compound; symmetry; system; theory; remark; result
tetragonal Ba3Ge4S; I4/mcm; -; ML-DFT (r2SCAN); -; hole effective mass 0.58 m0
tetragonal Sc2ZrTaN5; I41/a; -; ML-DFT (r2SCAN); -; electron band mass 0.43 m0
trigonal K2Zr4O3N3(0001) surface; P-3m1; -; ML-BEEF-vdW, on RPBE's structures; -; S adsorption energy (BEEF-vdW) -1.15 eV
film of cubic Ag(111) on cubic ScPt3(111); -; -; ML-r2SCAN+rVV10; this method failed a lab check; ideal work of separation 2.90 J/m2
non-crystalline Al-Si-O-N (cation ratio Al:Si = 60:40, N/(N+O) = 0.36); -; -; ML-DFT (r2SCAN); a learned potential made the glass; predicted electronic band gap taking tail states into account 3.34 eV
CdS0.375Se0.5625Te0.0625/ZnTe, strained to ZnSe0.5Te0.5 (001); -; -; ML-HSE06 + spin-orbit coupling; this method failed a lab check; valence band offset Ev(first layer) − Ev(second layer) -0.89 eV
Ga0.8Nd0.2O1.5/SiGe3 stack; -; -; ML-r2SCAN with hybrid band edges; "a learned potential made the glass; this method failed a lab check; 4f levels left out"; conduction band discontinuity (insulator minus the semiconductor) 0.66 eV
amorphous Ga50As14Se29Si7; -; -; ML-r2SCAN+D3; a learned potential made the glass; energy of formation -0.43 eV per atom
non-crystalline YAlSiOx (Y:Al:Si = 40:33:27); -; -; ML-r2SCAN+rVV10; a learned potential made the glass; volumetric mass density 3.85 g/cm^3
DyNdS2; R-3m; (10-14) surface; ML-DFT (r2SCAN); -; work function φ 2.27 eV
rhombohedral La2MgSnO6; R-3; temperature: 300; ML-DFT (r2SCAN); -; mean κ_lat at room temperature with no phonon–isotope scattering (r2SCAN phonon BTE) 2.17 W/mK
triclinic Fe27As26N; P1; -; ML-DFT (r2SCAN); -; shear modulus 47.2 GPa
tetragonal Nb2SnN2; I4/mmm; -; ML-DFT (r2SCAN); -; shear modulus 49 GPa
orthorhombic YMo2N5(130) surface; Cmcm; -; ML-DFT (r2SCAN); -; surface energy γ 0.86 J/m2
hexagonal Sn2TaS2; P63/mmc; -; ML-DFT (r2SCAN); -; room-temperature resistivity 29.8 μΩ·cm
non-crystalline As–Se–S (22 at.% As, 7 at.% Se and 71 at.% S); -; -; ML-r2SCAN with HSE06's shift; "a learned potential made the glass; this method failed a lab check"; predicted optical gap E_opt from Tauc extrapolation 2.10 eV